Neural-network predictions for known or invented materials:

Compound; Symmetry; Case; Theory; Remark; Result
TiPbO3; #160; -; ML-r2SCANh; -; high-frequency dielectric constant 6.19
Zn3GaAl3 (11-20); #176; -; ML-r2SCAN meta-GGA; -; surface energy γ 0.70 J m-2
a-SiO2/a-HfO2 (oxide layer: 50% Eu + 50% Te); -; -; ML-r2SCAN meta-GGA; "a learned potential made the glass; this method failed a lab check; the HfO2 is largely crystalline"; change in threshold voltage -0.588 V
amorphous 69.1CaO–19.8Al2O3–7.4TiO2–3.7Nb2O5 (mol%); -; -; ML-r2SCAN+rVV10; a learned potential made the glass; mass density 3.14 g/cc
single-layer SnSe2/Ta(110) interface; -; -; ML-r2SCAN+rVV10; -; unrelaxed work of separation W_sep 6.90 J m-2
SbO2Cl (0 1 0); #9; -; ML-r2SCAN+rVV10; -; surface energy γ 0.61 J m-2
amorphous Hf44Sr24Al20Mg12 oxide; -; -; ML-r2SCAN meta-GGA; a learned potential made the glass; low-frequency dielectric constant 14.2
Hf4SnC3; P63/mmc; (11-22) surface; ML-r2SCAN meta-GGA; -; r²SCAN adsorption energy of N2 -1.96 eV
GaSb(100) covered by LaGa2; -; -; ML-r2SCAN with HSE06 band edges; this method failed a lab check; electron barrier height 0.15 eV
Sr8FeMn3Si8O28; P-4; -; ML-r2SCAN+U; -; effective mass of electrons 1.18 m_0
Pm-3m ScPd3(100) on Pnma MoO3(100); -; -; ML-r2SCAN+rVV10 with HSE06 band edges; this method failed a lab check; electron barrier height 0.16 eV
H5NpO6; C2/m; -; ML-r2SCAN meta-GGA; -; low-frequency dielectric constant 8.2
amorphous La0.53Si0.47O1.076N0.439; -; -; an ML model of a learned potential; -; mass density 4.95 g/cc
Mg(0001)/fluorite-type CeO2(111) interface; -; -; ML-r2SCAN+rVV10; this method failed a lab check; work of separation W_sep 1.69 J m-2
Sr2MoO4; #64; -; ML-r2SCAN+U+rVV10; -; K0 142 GPa
GdY6Mg3In2N11; R-3m; N vacancy; ML-r2SCAN with HSE06 band edges; further charges may be stable; trap level Et − Ev (+/0) 2.04 eV
AgBiO2; #194; -; ML-r2SCAN meta-GGA; -; effective mass of electrons 0.45 m_0
BaBi2Nb2O9; Cmc21; (111) surface; ML-r2SCAN meta-GGA; -; surface energy γ 0.87 J m-2
Pb2V2O7; #14; -; ML-r2SCAN meta-GGA; -; hole effective mass mh* 2.91 m_0
Cr3VN4 (3 1 0); #36; -; ML-r2SCAN meta-GGA; -; surface energy γ 2.11 J m-2
CoCu2Al7; I4/mmm; (001) surface; ML-r2SCAN meta-GGA; -; surface energy γ 1.47 J m-2
amorphous La1O0.91N0.39 on Ge; -; -; ML-r2SCAN with hybrid band edges; "a learned potential made the glass; this method failed a lab check"; conduction band discontinuity (La1O0.91N0.39 minus Ge) 1.39 eV
TiRhGe2; #129; -; ML-r2SCAN meta-GGA; -; plasma frequency ωp 3.65 eV
R-3m Bi2Te3(0001) on Fm-3m Mg2Ge(110); -; -; ML-r2SCAN+rVV10; this method failed a lab check; work of separation W_sep 0.52 J m-2